Surrogate-model predictions

ML-predicted r²SCAN+rVV10 gives Pnma SrNbO3(010) on Im-3m Li(100) a work of separation of 1.3 J/m².
ML-predicted r²SCAN+rVV10 predicts that Mg(0001)/NaMgAs(101) (remark: this method failed a lab check: work of separation) has a work of separation of 0.5 J/m².
ML-predicted r²SCAN+rVV10 gives Nb$_3$Pt(111)/Mo$_3$Ge(111) a work of separation of 5.4 J/m².
ML-predicted r²SCAN+rVV10 gives RhF$_3$(01$\bar{1}$2)/LiO(0001) a work of separation of 1.3 J/m².
ML-predicted r²SCAN+rVV10 gives P63/mmc MoSe2(0001) on P21/c Ca3WO6(010) a work of separation of 0.4 J/m².
ML-predicted r²SCAN+rVV10 predicts that the Al-terminated Ti$_2$AlN(0001)–Ir(111) interface (remark: this method has passed no lab check, and failed one on pairs that react) has a work of separation of 4.8 J/m².
ML-predicted r²SCAN+rVV10 predicts that Pm-3m HfIr3(100) on C2/m Ni3Sn4(001) has a work of separation of 4.7 J/m².
ML-predicted r²SCAN+rVV10 gives Ta$_2$N(10$\bar{1}$0)/Pd$_5$B$_2$(100) a work of separation of 4.1 J/m².
ML-predicted r²SCAN+rVV10 predicts that Hf$_3$AlN(001)/Zr(10$\bar{1}$0) has a work of separation of 3.7 J/m².
ML-predicted r²SCAN+rVV10 predicts that the Mo$_2$N(100)–Pd(001) interface (remark: this method has passed no lab check, and failed one on pairs that react) has a work of separation of 3.7 J/m².
ML-predicted r²SCAN+rVV10 predicts that NiSi$_2$(110)/Mo$_2$GaC(0001) has a work of separation of 4.4 J/m².
ML-predicted r²SCAN+rVV10 predicts that TiN(100)/InN(0001)B (remark: this method failed a lab check: work of separation) has a work of separation of 2.6 J/m².
ML-predicted r²SCAN+rVV10 gives W$_2$C(010)/TaSb$_2$(001) a work of separation of 4.6 J/m².
ML-predicted r²SCAN+rVV10 predicts that Si(100)/MgTe(10$\bar{1}$0) has a work of separation of 0.9 J/m².
ML-predicted r²SCAN+rVV10 gives HfMo$_2$(100)/SrZrN$_2$(10$\bar{1}$4) (remark: this method failed a lab check: work of separation) a work of separation of 2 J/m².
ML-predicted r²SCAN+rVV10 predicts that ZrS$_2$(0001)/AlNbO$_4$(20$\bar{1}$) has a work of separation of 0.2 J/m².